Estimates only: a machine-learned model predicted what each named method would give, and no value below is a calculation or measurement. Some random noise has been added.

We report the ML-DFT-HSE06 sequential binding energy (energy with which the preformed neutral cluster holds one further neutral interstitial) for diamond-cubic Ge (Fd-3m) containing a single Pd interstitial attached to a vacancy whose nearest neighbours include one N as 3.1 eV.
Going by ML-DFT-HSE06, the binding energy of the complex for neutral pair from neutral constituents (energy released on pairing) for vanadium at the silicon position complexed with phosphorus at the silicon position in zinc-blende SiGe (ordered mixed crystal) should be 0.9 eV.
Within the ML-DFT-HSE06 approximation, the association energy for neutral defects (isolated defects minus complex) for the Mg–N complex (Mg(Ge)–Nᵢ) in diamond-cubic Ge takes the value 1.7 eV.
According to ML-DFT-HSE06, the neutral-interstitial binding energy for the defect in Si made by adding one Mn atom in an interstitial position to a single As4V defect equals about 1.6 eV.
Using ML-DFT-HSE06, we find that the incremental interstitial binding energy for the Li_i defect bound to a vacant site bordered by four B in substitutional positions in elemental silicon (Si) (remark: all defects neutral) is 1.7 eV.
The ML-DFT-HSE06 data give the trapping energy (energy released when the neutral cluster binds one more neutral interstitial) for one Li atom in an interstitial position trapped by the B4V cluster in diamond-cubic germanium as about 1.69 eV.
If you need the binding energy of the added interstitial for the complex formed when Ta at an interstitial site joins a vacancy whose nearest neighbours include one Te in diamond-cubic Ge (Fd-3m) (remark: all defects neutral), ML-DFT-HSE06 gives 2.91 eV.
The ML-DFT-HSE06 result for the binding energy (positive if they attract) (between neutral defects) of P on Ge's site next to Re on Si's site in zinc-blende SiGe (F-43m, an ordered alloy) is 2.2 eV.
Note on Au on Si's site next to Sr on Si's site in zinc-blende SiGe (F-43m, an ordered alloy): pairing energy (neutral defects, energy cost of separating the pair) with ML-DFT-HSE06 is 1.1 eV.
[ML-DFT-HSE06] The neutral-interstitial binding energy for an extra Cl atom between lattice sites held at the vacancy-centred In3V cluster in Ge is 3.14 eV.
For lithium at the silicon position adjacent to an interstitial aluminum atom in zinc-blende SiGe (alloy in an ordered configuration), ML-DFT-HSE06 gives the binding energy (positive if they attract) (between neutral defects) as 3.1 eV.
As for elemental silicon-I containing an interstitial Mo atom attached to the NV cluster, the sequential binding energy (energy with which the preformed neutral cluster holds one further neutral interstitial) with ML-DFT-HSE06 comes out at 3.0 eV.
Evaluating the Eb (energy cost of separating the pair) for neutral defects for a complex of a cadmium substitutional and interstitial vanadium in diamond cubic silicon (Fd-3m) with ML-DFT-HSE06 gives about 2.1 eV.
Our ML-DFT-HSE06 estimate of the binding energy (positive if they attract) (between neutral defects) for interstitial Ta next to a substitutional Zn dopant (Ta_i–Zn_Ge) in Ge is about 1.67 eV.
With the ML-DFT-HSE06 functional, the sequential binding energy (energy with which the preformed neutral cluster holds one further neutral interstitial) for an interstitial W atom trapped by a vacant site bordered by one Al in substitutional positions in germanium works out to 2.7 eV.
What does ML-DFT-HSE06 give for the overall cluster binding energy (all species neutral, positive when more stable than the fully separated parts) of a single B2Se2V defect in diamond cubic Si? about 6.91 eV.
